ML-r²SCAN predicts that Mo-W-Si metallic glass (35 at.% W and 23 at.% Si, balance Mo) (remark: a learned potential made the glass; the modulus is about 15% above a fully relaxed glass's) has a Young modulus of 214 GPa.

ML-r2SCAN+rVV10 gives a-S-Ge-As (44 at.% Ge and 9 at.% As, balance S) (remark: a learned potential made the glass) a Young modulus of 33.8 GPa.